compound, symmetry, method, result
Sn4Na3RbSbP3, "Cm, monoclinic", ML-r2SCAN, electronic permittivity by r2SCAN 9.4
ZrGe2O6, "C2/c, monoclinic", ML-HSE06, electronic permittivity 3.11
Ba2Sb2O2Te3, P21, ML-r²SCAN and r²SCAN+rVV10, electronic permittivity 11.1
K2Na2BeP2 (potassium sodium beryllium phosphide), "R-3m, rhombohedral", ML-r2SCAN, electronic permittivity by r2SCAN 4.28
LaInZrO5 (lanthanum indium zirconium oxide), "C2/c, monoclinic", ML-HSE06, electronic permittivity 3.86
IrNaAsO6, "P-31c, trigonal", ML-r2SCAN, electronic permittivity 6.68
LiGeS2, P-1, ML-r2SCAN, electronic permittivity 5.25
Cu2MnHfS4 (copper manganese hafnium sulfide), "C2/m, monoclinic", ML-r2SCAN, electronic permittivity by r2SCAN 9.3